Machine-learning estimates, not calculations

P21/c Co2Al9(101) on Im-3m Nb(111) by ML-r2SCAN+rVV10 -> separation work 4.1 J m⁻²
TiTe2(0001) (P-3m1) on Ca2AsI(0001) (R-3m) by ML-r2SCAN+rVV10 (remark: this method failed a lab check: work of separation) -> separation work 0.2 J m⁻²
YH2(110) (Fm-3m) on LaMg2(110) (Fd-3m) by ML-r2SCAN+rVV10 -> separation work 1.9 J m⁻²
Ti3AlC(100) (Pm-3m) on SrSnO3(010) (Pnma) by ML-r2SCAN+rVV10 (remark: this method failed a lab check: work of separation) -> separation work 3.5 J m⁻²
Ga(111) (Cmce) on Ni2B(110) (I4/mcm) by ML-r2SCAN+rVV10 -> separation work 3.8 J m⁻²
LaCuO3(10-14) (R-3c) on GaAs(110) (F-43m) by ML-r2SCAN+rVV10 (remark: this method failed a lab check: work of separation) -> separation work 2 J m⁻²
KZnF3(100) (Pm-3m) on PbSe(100) (Fm-3m) by ML-r2SCAN+rVV10 -> separation work 0.5 J m⁻²
TaSi2(10-10) (P6_422) on YB2(10-11) (P6/mmm) by ML-r2SCAN+rVV10 -> separation work 3.5 J m⁻²
SiO2(100) (I-42d) on SrZrN2(10-14) (R-3m) by ML-r2SCAN+rVV10 -> separation work 1.8 J m⁻²
Nb3Se4(10-10) (P6_3/m) on Mo(100) (Im-3m) by ML-r2SCAN+rVV10 -> separation work 2.5 J m⁻²
I4/mcm W5Si3(110) on Pm-3m Ca3PN(110) by ML-r2SCAN+rVV10 (remark: this method failed a lab check: work of separation) -> separation work 2 J m⁻²
Zr3O(10-11) (R-3c) on NdZn(110) (Pm-3m) by ML-r2SCAN+rVV10 -> separation work 2.5 J m⁻²
Pt2Si(100) (I4/mmm) on Ca2AsI(10-14) (R-3m) by ML-r2SCAN+rVV10 (remark: this method failed a lab check: work of separation) -> separation work 1.3 J m⁻²
Ac(111) (Fm-3m) on Co(10-10) (P6_3/mmc) by ML-r2SCAN+rVV10 -> separation work 3.2 J m⁻²
Cmcm NbB(010) on P42/mnm SnO2(110) by ML-r2SCAN+rVV10 (remark: this method failed a lab check: work of separation) -> separation work 3.5 J m⁻²
P63mc InN(11-20) on Cmc21 BaZnF4(010) by ML-r2SCAN+rVV10 -> separation work 0.5 J m⁻²
YIr2(110) (Fd-3m) on Cu2ZnSnS4(100) (I-4) by ML-r2SCAN+rVV10 (remark: this method failed a lab check: work of separation) -> separation work 2.2 J m⁻²
DyH2(111) (Fm-3m) on KLaO2(0001) (R-3m) by ML-r2SCAN+rVV10 (remark: this method failed a lab check: work of separation) -> separation work 0.2 J m⁻²
GaP(110) (F-43m) on Mg2Ge(110) (Fm-3m) by ML-r2SCAN+rVV10 -> separation work 1.1 J m⁻²
K(100) (Im-3m) on CoAl(100) (Pm-3m) by ML-r2SCAN+rVV10 -> separation work 1.1 J m⁻²
Zn(0001) coating on Ti2N(110) by ML-r2SCAN+rVV10 (remark: this method has passed no lab check, and failed one on pairs that react) -> ideal work of separation (W_sep) 2.8 J m⁻²
TaS2(0001) (P6_3/mmc) on Nb(110) (Im-3m) by ML-r2SCAN+rVV10 -> separation work 3 J m⁻²
TiNiSn(110) (F-43m) on LiZnP(110) (F-43m) by ML-r2SCAN+rVV10 -> separation work 2.5 J m⁻²
Fm-3m Cu(100) on P63/mmc MnTe(10-10) by ML-r2SCAN+rVV10 (remark: this method failed a lab check: work of separation) -> separation work 1.2 J m⁻²